Machine-learning estimates, not calculations

{"compound": "hexagonal TlInS2(10-10) on top of spinel MgSc2S4(100)", "method": "ML-estimated r2SCAN+rVV10", "work of separation [J/m^2]": 0.63}
{"compound": "hexagonal Sc5Si3(10-10) on top of cubic Na2S(111)", "method": "ML-estimated r2SCAN+rVV10", "remark": "this method failed a lab check: work of separation", "work of separation [J/m^2]": 0.92}
{"compound": "rhombohedral Ba2PCl(0001) on top of rhombohedral InSe(0001)", "method": "ML-estimated r2SCAN+rVV10", "work of separation [J/m^2]": 0.17}
{"compound": "CsCl-type PrHg(110) on top of anti-ThCr2Si2-type Gd2BiO2(101)", "method": "ML-estimated r2SCAN+rVV10", "work of separation [J/m^2]": 1.6}
{"compound": "hexagonal Pd2Si(0001) on top of MAX-phase Ti2GaN(0001)", "method": "ML-estimated r2SCAN+rVV10", "work of separation [J/m^2]": 4.58}
{"compound": "tetragonal Ni2B(101) on top of fluorite CaF2(111)", "method": "ML-estimated r2SCAN+rVV10", "remark": "this method failed a lab check: work of separation", "work of separation [J/m^2]": 0.77}
{"compound": "zinc-blende AlSb(110) on top of monoclinic Cu2SiSe3(010)", "method": "ML-estimated r2SCAN+rVV10", "work of separation [J/m^2]": 0.67}
{"compound": "tetragonal Hf3Si2(111) on top of anti-ThCr2Si2-type Gd2BiO2(001)", "method": "ML-estimated r2SCAN+rVV10", "work of separation [J/m^2]": 2.65}
{"compound": "orthorhombic ZrSi(010) on top of orthorhombic Gd3GaO6(110)", "method": "ML-estimated r2SCAN+rVV10", "remark": "this method failed a lab check: work of separation", "work of separation [J/m^2]": 0.85}
{"compound": "Rh(111)/MgCO3(10−14)", "method": "ML-estimated r2SCAN+rVV10", "remark": "this method failed a lab check: a work of adhesion's change between two substrates", "work of separation [J/m^2]": 0.64}
{"compound": "P63/mmc Ru(10-11) on C2/c Y2SiO5(11-1)", "method": "ML-estimated r2SCAN+rVV10", "remark": "this method failed a lab check: work of separation", "work of separation [J/m^2]": 1.36}
{"compound": "trigonal Li2ZrF6(10-10) on top of tetragonal GeO2(100)", "method": "ML-estimated r2SCAN+rVV10", "work of separation [J/m^2]": 0.37}
{"compound": "Pm-3m TmIn3(110) on Fd-3m LuIr2(111)", "method": "ML-estimated r2SCAN+rVV10", "work of separation [J/m^2]": 3.32}
{"compound": "Ir(001) on HfSi2(111) (C49 structure)", "method": "ML-estimated r2SCAN+rVV10", "remark": "this method has passed no lab check, and failed one on pairs that react", "work of separation [J/m^2]": 5.31}
{"compound": "tetragonal Hf3Si2(100) on top of bcc W(110)", "method": "ML-estimated r2SCAN+rVV10", "work of separation [J/m^2]": 4.58}
{"compound": "Fm-3m Co2MnAl(111) on Pnma Sr2Ge(100)", "method": "ML-estimated r2SCAN+rVV10", "remark": "this method failed a lab check: work of separation", "work of separation [J/m^2]": 1.87}